Estimates for ideal, clean interfaces

## Pnma Ni2Si(001) on Pnma Pt2Ge3(100)
ML-r2SCAN+rVV10 results
ideal work of separation: 3.12 J/m²

## P6/mmm AlB$_{2}$(0001) grown on P6/mmm MgB$_{2}$(0001)
ML-r2SCAN+rVV10 results
ideal work of separation: 4.93 J/m²

## Cmcm YSi(001) grown on P$\bar{4}$m2 AlInP$_{2}$(112) [zincblende (110)]
ML-r2SCAN+rVV10 results
remark: this method failed a lab check: work of separation
ideal work of separation: 1.25 J/m²

## Pnma Ni$_{3}$B(010) grown on C2/m TaAs$_{2}$(10$\bar{1}$)
ML-r2SCAN+rVV10 results
ideal work of separation: 3.37 J/m²